A fitted model's guesses for materials that may not exist (not calculations):

According to ML-r2SCAN+rVV10, CrRbP2Se5S2 [C2] has a formation energy E_f calculated with spin–orbit coupling (SOC) of -0.59 eV atom⁻¹.
At the ML-HSE level, CaAl2O4 (calcium aluminum oxide) [P4_122] shows a predicted smallest direct gap of 6.28 eV.